Machine-learning estimates for possibly hypothetical materials (not first-principles results)

compound; symmetry; system; functional; result
In3Si4Ag3As4S20; P2_1; -; ML-HSE06 with spin-orbit coupling where it matters, over all directions; electron effective mass m* 1.11 m₀
BaCaMgSbAs; Cmc2_1; (310) surface plane; ML-r2SCAN+rVV10; surface energy per unit area 0.78 J/m^2
caesium calcium hydride; R-3m; temperature: 300; ML-DFT (r2SCAN); directionally averaged lattice thermal conductivity κ_l at 300 K for a monoisotopic composition (Peierls–Boltzmann equation, r2SCAN) 3.5 W/m-K
K4RbAgGe2Te6; P1; -; ML-r2SCAN+rVV10; E_f -0.79 eV atom⁻¹